Machine-learning estimates for real and hypothetical materials.

Pb(001)/PtCoO2(01−12) stack / ML-r2SCAN+rVV10 (remark: this method failed a lab check) / interfacial work of separation: 1.34 J/m²
SbAsO3 [P21/c], N on O's site / ML-r2SCAN+rVV10 with HSE06 band edges (remark: further charges may be stable) / acceptor level (0/-) above E_v: 1.32 eV
Hf3Mn2Si3 [Cmcm] / ML-r²SCAN / shear elastic modulus: 99 GPa
ScP3S6 [P21/m] / ML-GW (G0W0 from r2SCAN) / predicted bandgap: 1.53 eV
ZnSnO3 [R-3], Ga_Sn / ML-HSE (remark: further charges may be stable) / donor level (+/0) above E_v: 0.36 eV
AgFeW2O8 [I-4] / ML-r2SCAN+U (remark: without LO-TO splitting) / highest Γ-point phonon frequency: 964 cm^-1
NaMgSc2O4 [P-3m1], (0001) facet / ML-r2SCAN+rVV10 / surface energy γ: 0.92 J/m²
La2Mg3ZnP4 [I4/mmm] / ML-r²SCAN / intraband plasma energy at the r2SCAN level: 3.20 eV
phosphorene monolayer/VTe2 interface / ML-r2SCAN+rVV10 with HSE06 band edges (remark: this method failed a lab check) / electron injection barrier: 0.96 eV
glassy Ga29.6La6.8Y3.6O60 / an ML model of a learned potential / ρ_mass: 4.75 g/cc
WB2 on O-terminated diamond(111) / ML-r2SCAN with HSE06 band edges (remark: this method failed a lab check) / electron injection barrier: 3.59 eV
Al3Co/amorphous Al2O3 stack / ML-r²SCAN (remark: a learned potential made the glass) / rigid work of separation: 1.41 J/m²
Sr5Pt2 [C2/c], (001) facet / ML-r²SCAN / surface energy γ: 0.52 J/m²
Sr2MgSbAs [Cmc21] / ML-r2SCAN+rVV10 / CBM effective mass: 0.35 mₑ
Ba2BiAlO6 [P-3m1], (0001) facet, from the bulk band edges / ML-r²SCAN / ionisation energy: 4.61 eV
SrSi7P10 [P1], V_P / ML-DD-RSH-CAM (remark: further charges may be stable) / donor level (+/0) above E_v: 0.97 eV
ErFe3(BSe3)4 [R32] / ML-r2SCAN+U and HSE06 / clamped-ion dielectric permittivity ε(∞): 9.1
glassy GeSiAs (atomic ratio Ge:Si:As = 37:53:10) / ML-r2SCAN+rVV10 (remark: a learned potential made the glass) / formation energy E_f: 0.16 eV/atom
Ba2TiGe2S8 [P4bm] / ML-r²SCAN / CBM effective mass: 3.7 mₑ
SrRuO5 [P6422] / ML-DD-RSH-CAM with spin-orbit coupling / predicted bandgap: 3.85 eV
Sr2Ga2Te5 [Pna21], neutral V_Te, Te-rich / ML-r²SCAN / E_f: 1.66 eV
BaGe on ZnO(000-1) / ML-r2SCAN with HSE06 band edges (remark: this method failed a lab check) / electron injection barrier: 0.08 eV
LaYSc2Zn4Ga4Au4 [P3m1], (10-13) facet / ML-r²SCAN / surface energy γ: 1.22 J/m²
crystalline CuNb on amorphous ZrO2 / ML-r²SCAN (remark: a learned potential made the glass) / rigid work of separation: 3.10 J/m²
P63/mmc Nb2AlC(0001) on Fm-3m ZrO2(111) / ML-r2SCAN+rVV10 (remark: this method failed a lab check) / interfacial work of separation: 2.24 J/m²
Ga [P63/mmc], dilute limit of Si doping / ML-r²SCAN / E_sol relative to the pure solute element: 0.74 eV
Ru [P63/mmc], dilute Ag solute / ML-r²SCAN / E_sol relative to the pure solute element: 2.03 eV
glassy Ca29.3Si13.8O56.9 / ML-r²SCAN (remark: a learned potential made the glass) / zero-frequency dielectric constant: 10.8
CsIn(SeO3)2 [P63mc] / ML-r²SCAN / bulk modulus B: 36.3 GPa
Fm-3m YH2(110) on P3121 BaZnO2(01-12) / ML-r2SCAN+rVV10 (remark: this method failed a lab check) / interfacial work of separation: 1.70 J/m²
CsRb3Au4Se8 [P21/c] / ML-r2SCAN+rVV10 (remark: without LO-TO splitting) / highest Γ-point phonon frequency: 241 cm^-1
Sc2Ge2Mo5S8O9 [C2/m], neutral V_O, O-rich / ML-r²SCAN / E_f: 4.72 eV